Machine-learning estimates, not calculations

| compound | theory | remark | result |
|---|---|---|---|
| Pnma NiSi(001)/Cmcm Ca3VN3(010) | ML-estimated r2SCAN+rVV10 | this method failed a lab check: work of separation | work of interfacial separation 1.88 J/m² |
| I4/mmm Pt2Si(112)/P6_3/mmc Ru(10-11) | ML-estimated r2SCAN+rVV10 | - | work of interfacial separation 4.11 J/m² |
| Cmcm YGe(010) on P6/mmm TiB2(10-11) | ML-estimated r2SCAN+rVV10 | - | work of interfacial separation 2.69 J/m² |
| R-3m CaUO4(01-12)/Cmc2_1 BaMgF4(010) | ML-estimated r2SCAN+rVV10 | - | work of interfacial separation 0.42 J/m² |
| I4/mmm TiAl3(101)/P6_3/mmc BaAgP(0001) | ML-estimated r2SCAN+rVV10 | this method failed a lab check: work of separation | work of interfacial separation 0.93 J/m² |
| I4/mcm CuAl2(110)/P6_3/mmc MoSe2(0001) | ML-estimated r2SCAN+rVV10 | this method failed a lab check: work of separation | work of interfacial separation 0.52 J/m² |
| Pbca PdS2(001) on Cmcm DyCl3(001) | ML-estimated r2SCAN+rVV10 | - | work of interfacial separation 0.18 J/m² |
| P4/mcc NbTe4(111)/P6/mmm YCo5(11-21) | ML-estimated r2SCAN+rVV10 | - | work of interfacial separation 2.3 J/m² |
| P-6m2 WC(10-10)/Fd-3m Bi2Ru2O7(100) | ML-estimated r2SCAN+rVV10 | - | work of interfacial separation 1.61 J/m² |
| interface between Zr(0001) and HfSi(210) (FeB structure) | ML-estimated r2SCAN+rVV10 | this method has passed no lab check, and failed one on pairs that react | work of separation (WoS) 3.78 J/m² |
| I4/mcm TiSb2(112)/P-4m2 Ga2AsP(100) [zincblende (110)] | ML-estimated r2SCAN+rVV10 | this method failed a lab check: work of separation | work of interfacial separation 1.35 J/m² |
| P-6m2 WN(10-10)/P4/nmm PrOI(001) | ML-estimated r2SCAN+rVV10 | this method failed a lab check: work of separation | work of interfacial separation 0.28 J/m² |